These notes report only estimates from a machine-learned model of what the named methods would give, not calculations or measurements. Some random noise has been added.

Here the binding energy (energy released when two neutral defects form a neutral pair) for an interstitial Fe atom with the Br_Se substitutional defect as its nearest neighbour in WSe2 (P63/mmc) is given by estimated HSE06 as about 0.6 eV.
The estimated HSE06 value of the binding energy (neutral pair relative to its separate neutral parts, positive if bound) for the Al adatom and the F_Se substitutional defect side by side in monolayer MoSe2 is 2.01 eV.
The estimated HSE06 prediction for the binding energy (cost of moving the two defects far apart, all species neutral) of a single Ca atom replacing Al adjacent to interstitial vanadium in α-Al2O3 is 6.51 eV.
With the estimated HSE06 functional, the defect-pair binding energy (all species neutral, positive for attraction) for a single Si atom replacing Te and a single Ta interstitial in adjacent positions in the CdTe lattice works out to 3.32 eV.
The pairing energy (isolated neutral defects minus neutral pair, positive if bound) obtained with estimated HSE06 for the As_F substitutional defect paired with C occupying one F site at nearest-neighbour distance in CaF2 (Fm-3m) is 4.83 eV.
The estimated HSE06 prediction for the pair binding strength (energy by which the neutral pair lies below its separate neutral constituents) of a defect pair in θ-Al2O3 with Al at an interstitial site next to the Au_i defect is about 2.1 eV.
The entry for a defect pair in BAs (F-43m) with a single Hf atom replacing B next to a single Ta atom replacing B records the estimated HSE06 association energy (energy released on pairing, with all species neutral) as about 1.6 eV.
Applied to O on the N sublattice with substitutional P on the N site as its nearest neighbour in β-Si3N4, estimated HSE06 gives the association energy (energy released on pairing, with all species neutral) as 0.8 eV.
This section concerns Sr at a site normally held by Zn directly beside a single P atom replacing S in ZnS (remark: all defects neutral), whose defect-pair binding energy in estimated HSE06 is 0.56 eV.
Estimated HSE06 | Cl at a site normally held by As in the first coordination shell of Ag occupying one Ga site in zinc-blende GaAs | pair binding energy (neutral charge states, negative if unbound) | 2.4 eV
For a pair of adjacent defects in bulk hexagonal BN comprising substitutional Be on the B site and the As_B substitutional defect, the defect-pair binding energy (all species neutral, positive for attraction) expected from estimated HSE06 is 4.9 eV.
If estimated HSE06 is used for ZrSiO4 (I41/amd) with Cr at an interstitial site sitting right next to F substituting for O, the resulting pair binding energy (energy of the isolated neutral defects minus that of the neutral pair) is -0.6 eV.
Based on estimated HSE06, the neutral-pair binding energy (positive when the pair is more stable than its separate neutral parts) for one Hf atom in an interstitial position directly beside the Cl_i defect in SrTiO3 is estimated at about 4.17 eV.
The defect-defect binding energy for HfO2 (P21/c) containing one N atom in an interstitial position and the V_O defect as nearest neighbours (remark: all defects neutral), according to estimated HSE06, is 6.7 eV.
